# Approximate values from a learned model (not calculations)

Crystal & Symmetry & Functional & Intrinsic resistivity at 300 K [μΩ-cm] \\
\hline
Al$_5$Mn$_3$N$_8$ & P3m1 & ML-r²SCAN & 63 \\
SbSnV & Fmmm & ML-PBEsol & 80 \\
C$_3$Ga$_3$TaW$_2$ & Pmm2 & ML-PBEsol & 25.5 \\
SeSn$_3$Te$_2$ & Immm & ML-r²SCAN & 61 \\
LaMg6SiAg3Pd6 & P4mm & ML-r²SCAN & 15.2 \\
GeRhZr$_4$ & I422 & ML-PBEsol & 113 \\
Ga$_2$PaSb$_2$ & P-3m1 & ML-r²SCAN & 54 \\
AgGa2Au4 & P2/m & ML-PBEsol & 13.6 \\
B$_4$Mg$_3$Ni & Cmcm & ML-r²SCAN & 13.8 \\
AlSc$_8$Zn$_4$ & I4/mmm & ML-PBEsol & 114 \\
Nb$_3$Tc$_3$W$_2$ & Pmmm & ML-r²SCAN & 5.6 \\
Mn2BiSb & P-6m2 & ML-r²SCAN & 24.0 \\
ErSeTe$_2$ & Cmcm & ML-r²SCAN & 18.9 \\
Al$_3$O$_2$V$_2$Y$_2$ & I-4 & ML-r²SCAN & 108 \\
Ca5Ge2P & I4/mcm & ML-r²SCAN & 106 \\
MoN$_4$Th$_4$ & P4mm & ML-PBEsol & 27.5 \\
CuFe$_6$Pt$_{24}$V$_2$Zn$_5$ & P4/mmm & ML-PBEsol with spin–orbit coupling & 27.2 \\
AsGe$_4$Pt$_4$Y & P-6m2 & ML-r²SCAN & 43.9 \\
La$_6$N$_5$O & C2/m & ML-r²SCAN & 39.3 \\
Sn2BiSe & P-6m2 & ML-PBEsol with spin–orbit coupling & 35.2 \\
HfNiGa4 & Cmcm & ML-r²SCAN & 29.7 \\
Ge$_3$In$_7$ & I4/mmm & ML-PBEsol & 22.9 \\
Ca$_5$SbZn$_2$ & Amm2 & ML-r²SCAN & 69 \\
Al$_{25}$CuFe$_2$Zn$_{15}$ & Pmmm & ML-PBEsol & 25.7 \\
Ni$_4$Rh$_4$Zr$_3$ & Immm & ML-r²SCAN & 35.8 \\
LiMnSi$_3$ & I4mm & ML-r²SCAN & 47 \\
Lu2FeCoC2 & P42/mcm & ML-PBEsol & 33.5 \\
Li$_7$N$_{25}$Nb$_7$Ta$_3$Tc$_7$ & Cmc2$_1$ & ML-r²SCAN & 87 \\
OTi$_3$Zn$_2$ & P4$_1$32 & ML-r²SCAN & 113 \\
GeRu$_5$Tl & P4/mmm & ML-PBEsol with spin–orbit coupling & 40.7 \\
Ag$_2$In$_3$Ir$_4$Mn$_5$Rh$_6$ & Fm-3m & ML-PBEsol & 27.9 \\
BMgRu & P6$_2$22 & ML-r²SCAN & 46.1 \\